Machine-learned estimates follow: all values approximate what the named method would give, and none is a calculation or measurement. Some random noise has been added.

Note that the estimated DFT-HSE06 binding energy (positive if they attract) (between neutral defects) for a complex of interstitial tantalum and sulfur incorporated on the oxygen sublattice in rutile stannic oxide is 0.33 eV.
Method: estimated DFT-HSE06; property: binding energy (positive if they attract) (between neutral defects); structure: N on O's site next to Zn on Zr's site in ZrSiO4 (I41/amd); value: 1.2 eV.
At the estimated DFT-HSE06 level, the binding energy for a single Se atom replacing S with B substituting for Mo as its nearest neighbour in monolayer molybdenum disulfide (remark: all defects neutral) is about 0.6 eV.
For a system consisting of the Sr_In–Ag_i pair in monoclinic indium gallium zinc oxide (InGaZnO4) (P2/m, an ordered alloy), the estimated DFT-HSE06 complex binding energy for neutral pair from neutral constituents (positive = bound) is 3.0 eV.
Density functional theory with estimated DFT-HSE06 puts the binding energy E_b (neutral pair from neutral constituents, > 0 is attractive) for V_Se–Nb_Zn in zinc-blende ZnSe (#216) at 1.42 eV.
